At the ML-DD-RSH-CAM level, the v_{S} defect in AsS [P6₃/mmc] (remark: further charges may be stable) shows an E(0/-) - E_VBM of 1.07 eV.

According to ML-r2SCAN with HSE06 band edges, the S_{N} defect in ordered Ga₀.₅Al₀.₅N [P3m1] (remark: further charges may be stable) has an E(0/-) - E_VBM of 4.25 eV.

At the ML-DFT-HSE06 level, Se on Cd's site in Cd3TeSe2 [Cc] (remark: further charges may be stable) shows an E(0/-) - E_VBM of 1.36 eV.

According to ML-DFT-HSE06, the Fe_{Y} defect in barium yttrium silver selenide BaYAgSe₃ [Cmcm] (remark: further charges may be stable) has an E(0/-) - E_VBM of 0.43 eV.

At the ML-DD-RSH-CAM level, the v_{S} defect in HgW₂Se₂S₂ [R3̄m] (remark: further charges may be stable) shows an E(0/-) - E_VBM of 0.88 eV.

According to ML-r2SCAN+rVV10 with HSE06 band edges, W on Ta's site in Ag3TaS4 [P-43m] (remark: further charges may be stable) has an E(0/-) - E_VBM of 2.44 eV.

At the ML-r2SCAN+rVV10 with HSE06 band edges level, the Se_{Cl} defect in ordered TeBr₀.₅Cl₀.₅ [C2/m] (remark: further charges may be stable) shows an E(0/-) - E_VBM of 0.53 eV.

At the ML-DD-RSH-CAM level, interstitial H in Cu3NbTe4 [P-43m] (remark: further charges may be stable) shows an E(0/-) - E_VBM of 0.88 eV.

According to ML-r2SCAN with HSE06 band edges, the Au_{Ca} defect in calcium lead bismuth oxide CaPbBi₂O₆ [Aem2] (remark: further charges may be stable) has an E(0/-) - E_VBM of 1.74 eV.

According to ML-DFT-HSE06, the N_{Te} defect in iron telluride FeTe₂ [Pnnm] (remark: further charges may be stable) has an E(0/-) - E_VBM of 0.64 eV.

At the ML-DFT-HSE06 level, the v_{Cd} defect in cadmium gallium selenide CdGa₂Se₂ [R3̄m] (remark: further charges may be stable) shows an E(0/-) - E_VBM of 0.10 eV.

According to ML-r2SCAN+rVV10 with HSE06 band edges, the Ga_{In} defect in strontium gallium indium selenide Sr₂GaInSe₅ [Cmc2₁] (remark: further charges may be stable) has an E(0/-) - E_VBM of 1.99 eV.